an ML model of the study of a defect (r2SCAN, against HSE06's band edges, with one trapped carrier's self-interaction removed) predicts that Ag on Ba's site in BaAs8 [P-1] (remark: further charges may be stable) has a defect formation energy E_f (EF at midgap, most favorable chemical potentials) of 0.94 eV.

ML-r2SCAN, quasi-harmonic to first order predicts that CeTbPaO6 [Imm2] has an αV/3 at 300 K (r2SCAN) of 9.4 ppm/°C.

ML-r2SCAN with HSE06 band edges predicts that Sm substituting for Zn in Ca3Zn3Te2O12 [Ia-3d] (in the growth environment that most promotes this defect) (remark: further charges may be stable) has a formation energy for EF in the middle of the band gap of 0.91 eV.

an ML model of the study of adsorption in HSE06 (starting from r2SCAN's structures) gives the (113) surface of YHf4In6 [Cmcm] a hybrid-DFT (HSE06) adsorption energy for *H of -1.05 eV.

ML-DFT-r2SCAN predicts that a neutral missing Dy atom in DyRuInSi [P21/m] (Dy-rich chemical potentials) has an energy of formation of 3.67 eV.

ML-r2SCAN+rVV10 predicts that Fm-3m Co(111) on Pmmn Ag3Sn(001) (remark: this method failed a lab check) has a work of separation W_sep of 2.60 J/m^2.

ML-DFT-r2SCAN predicts that glassy Si0.39Hf0.32Sc0.29O1.86 (remark: a learned potential made the glass) has a DC dielectric constant of 11.5.

ML-DFT-r2SCAN predicts that CdGa2Te4 [I-4] has an average lattice thermal conductivity κL at 300 K without isotope scattering (Boltzmann transport equation, r2SCAN) of 3.5 W/m·K.

ML-r2SCAN+rVV10 with HSE06 band edges gives Rh (111)/La-terminated La2SiO5 (010) a Schottky barrier Φn of 2.87 eV.

an ML model of the study of adsorption in HSE06 (starting from r2SCAN's structures) gives a (001)-oriented surface of CeCoGa5 [P4/mmm] a hybrid-DFT (HSE06) adsorption energy for *H of -0.22 eV.

ML-r2SCAN with HSE06's shift predicts that glassy Pb0.55Nb0.45O1.68 (remark: a learned potential made the glass; this method failed a lab check) has an estimated optical band gap (Tauc) of 3.68 eV.

ML-r2SCAN+rVV10 predicts that amorphous As79In21 oxide (remark: a learned potential made the glass) has a density of 4.57 g/cc.

ML-r2SCAN+rVV10 with HSE06 band edges gives the cubic NaF (100)/tetragonal BiOCl (001) interface a ΔEv (NaF relative to BiOCl) of -0.20 eV.

ML-DFT-r2SCAN predicts that the (010) surface of V8BiSc2 [C2/m] has a work function of 4.06 eV.

ML-r2SCAN+rVV10 with HSE06 band edges predicts that an anti-ThCr2Si2-type La2BiO2 (101)/cubic KZnF3 (110) stack (remark: this method failed a lab check) has a Schottky barrier Φn of 0.88 eV.

ML-DFT-r2SCAN predicts that glassy Al0.51Ta0.21La0.18Si0.1O1.76 (remark: a learned potential made the glass) has a formation energy of -3.21 eV per atom.